ML-r2SCAN predicts that LaRu₂Al₃ [No. 191] (remark: without LO-TO splitting) has a top zone-centre optical mode of 379 cm-1. ML-r2SCAN predicts that Al₂NbO₆ [No. 2] (remark: without LO-TO splitting) has a top zone-centre optical mode of 1001 cm-1. ML-r²SCAN+rVV10 gives ZnMnGa₄Se₈ [No. 81] (remark: without LO-TO splitting) a top zone-centre optical mode of 270 cm-1. ML-r2SCAN predicts that AgZnPO₄ (silver zinc phosphate) [No. 82] (remark: without LO-TO splitting) has a top zone-centre optical mode of 1042 cm-1. ML-r²SCAN+rVV10 gives SrMgSe₂ [No. 166] (remark: without LO-TO splitting) a top zone-centre optical mode of 250 cm-1. ML-r2SCAN predicts that RbPd₂F₅ [No. 60] (remark: without LO-TO splitting) has a top zone-centre optical mode of 540 cm-1. ML-r2SCAN predicts that La₂Y₃Ru₂ [No. 15] (remark: without LO-TO splitting) has a top zone-centre optical mode of 175 cm-1. ML-r2SCAN gives Ni₈O₇ [No. 164] (remark: without LO-TO splitting) a top zone-centre optical mode of 542 cm-1. ML-r²SCAN+rVV10 gives LaScAl₂CuNiS₈ [No. 2] (remark: without LO-TO splitting) a top zone-centre optical mode of 461 cm-1. ML-r2SCAN predicts that AlZn₄Co₄Rh [No. 12] (remark: without LO-TO splitting) has a top zone-centre optical mode of 313 cm-1. ML-r2SCAN gives KTlSe [P4322] (remark: without LO-TO splitting) a top zone-centre optical mode of 146 cm-1. ML-HSE06 gives MgNb₂O₆ (magnesium niobate) [No. 12] (remark: without LO-TO splitting) a top zone-centre optical mode of 888 cm-1.